Properties predicted by machine learning for real and hypothetical materials.

ML-DFT-r2SCAN run on intermetallic Y5Ga2Pb13 (space group P31m) finished: plasma frequency = 3.3 eV
ML-DFT-r2SCAN run on Cs6KLi2F9 (cesium potassium lithium fluoride) (space group I-4m2) finished: estimated band gap = 6.4 eV
ML-DFT-r2SCAN run on Sr3In2O5F2 (space group I4/mmm) (remark: without LO-TO splitting) finished: highest Γ-point phonon frequency = 709 cm⁻¹
ML-DFT-r2SCAN run on a-Hf0.42La0.36Al0.16Zn0.06O1.22N0.31 (remark: a learned potential made the glass) finished: zero-frequency dielectric constant = 21
ML-DFT-r2SCAN run on AgFeSe2O8 (space group P2/c), (110) facet finished: surface energy = 0.4 J m-2
ML-DFT-r2SCAN run on amorphous Hf61Ta39 oxide (remark: a learned potential made the glass) finished: zero-frequency dielectric constant = 19
ML-DFT-r2SCAN run on MnV (space group Cmcm) finished: estimated band gap = 0.0 eV
ML-r²SCAN+rVV10 run on SiNi7GeS6 (space group I4cm) finished: shear modulus = 54 GPa
ML-DFT-r2SCAN run on intermetallic Rh2Zn3 (space group P4/m), (100) facet finished: surface energy = 1.6 J m-2
ML-DFT-HSE06 run on Sr3La18Se16S8 (space group Fm-3m) finished: estimated band gap = 0.0 eV
ML-r²SCAN+rVV10 run on Hg4TeS3 (space group Pmn21), (110) surface finished: ionization energy = 5.5 eV
ML-r²SCAN+rVV10 with HSE06 band edges run on CaPdF6(11-20)/lanthanum oxyorthosilicate (10-1) junction finished: ΔE_v (CaPdF6 relative to La2SiO5) = -2.5 eV